Neural-network predictions for known or invented materials:

According to ML-DFT-r2SCAN, CaZnSi$_{2}$O$_{6}$ (C2/c) (at 300 K) has an ω at 90% κ$_{ph}$ accumulation of 303 cm⁻¹.
According to ML-r²SCAN+rVV10, BaRaMgSe$_{3}$ (P$\bar{1}$) (at 300 K) has an ω at 90% κ$_{ph}$ accumulation of 98 cm⁻¹.
At the ML-r²SCAN+rVV10 level, Sr$_{3}$MgTe$_{4}$ (Cmmm) (at 300 K) shows an ω at 90% κ$_{ph}$ accumulation of 93 cm⁻¹.
At the ML-DFT-r2SCAN level, SrGa$_{2}$Bi$_{2}$ (P4/nbm) (at 300 K) shows an ω at 90% κ$_{ph}$ accumulation of 85 cm⁻¹.
According to ML-DFT-r2SCAN, HgRhF$_{6}$ (P$\bar{1}$) (at 300 K) has an ω at 90% κ$_{ph}$ accumulation of 190 cm⁻¹.
At the ML-r²SCAN+U level, MnSn$_{2}$F$_{6}$ (P2$_{1}$/c) (at 300 K) shows an ω at 90% κ$_{ph}$ accumulation of 149 cm⁻¹.
According to ML-DFT-r2SCAN, Ba3Li6Mn6Sb5As3 (I4mm) (at 300 K) has an ω at 90% κ$_{ph}$ accumulation of 115 cm⁻¹.
At the ML-r²SCAN+rVV10 level, MgCdSn2P4 (I-4) (at 300 K) shows an ω at 90% κ$_{ph}$ accumulation of 85 cm⁻¹.
According to ML-r²SCAN+U, Rb$_{2}$MnF$_{5}$ (P4/mmm) (at 300 K) has an ω at 90% κ$_{ph}$ accumulation of 346 cm⁻¹.
At the ML-r²SCAN+rVV10 level, Mg2CdBe2Se5 (Imm2) (at 300 K) shows an ω at 90% κ$_{ph}$ accumulation of 120 cm⁻¹.
At the ML-DFT-r2SCAN level, Ca$_{2}$TeSiO$_{6}$ (C2/m) (at 300 K) shows an ω at 90% κ$_{ph}$ accumulation of 241 cm⁻¹.
At the ML-DFT-r2SCAN level, Zr$_{2}$RuPtBi$_{2}$ (I$\bar{4}$2d) (at 300 K) shows an ω at 90% κ$_{ph}$ accumulation of 102 cm⁻¹.